melt-quenched amorphous Co₅Ge₃Se₈₃Te₉ by ML-r2SCAN+rVV10 (remark: a learned potential made the glass) → volumetric mass density 4.43 g/cm^3
monolayer ZrNCl/HfN(100) interface by ML-r2SCAN+rVV10 → work per unit area to rigidly separate the interface 1.50 J/m^2
orthorhombic Sr₈AlRuO₁₂ (Cmcm, no. 63) by ML-r2SCAN+rVV10 → hole effective mass mp* 7.0 m₀
monoclinic Bi₂WO₆ (P2/c, no. 13) by ML-DFT-r2SCAN → isotropic average of the lattice thermal conductivity tensor at 300 K without isotopic disorder (phonon Boltzmann equation, r2SCAN meta-GGA) 1.77 W/mK
Fm-3m CaO(100) on P63/mmc MoS2(0001) by ML-r2SCAN+rVV10 with HSE06 band edges → VBO (CaO − MoS₂) 0.04 eV
orthorhombic CsSb₂Se₃ (Pnma, no. 62), Cl atom occupying a Se lattice site by ML-r2SCAN+rVV10 with HSE06 band edges (remark: further charges may be stable) → (+/0) donor level above the valence band 1.36 eV
monoclinic MnFeCu₅Rh₅O₁₆ (Cc, no. 9) by ML-DFT-r2SCAN → electron effective mass 7.6 m₀
CaMg2Zn9 (R-3m) by ML-DFT-r2SCAN → modulus of rigidity (G) 41.9 GPa